Machine-learning estimates, not calculations

With ML-estimated HSE06, we obtain for the S_O-K_i complex in monoclinic HfO2 (P21/c) (remark: shallow levels aren't counted) a +1/0 charge-state transition energy above the VBM of 5.34 eV. With surrogate HSE06, we obtain for one Ti atom in place of a host Al atom next to a single Ba atom replacing Al in α-Al2O3 (remark: shallow levels aren't counted) a ε(+1/0) above the valence band maximum of 1.15 eV. Calculations on the B_Si-Ga_Si pair in Si-I with estimated HSE06 (remark: shallow levels aren't counted) yield a ε(0/-1) above the valence band maximum of 0.21 eV. With ML-estimated HSE06, we obtain for Cl at a N site next to a S atom occupying a N site in wurtzite GaN (remark: shallow levels aren't counted) a transition level above valence band (+3/+1) of 2.62 eV.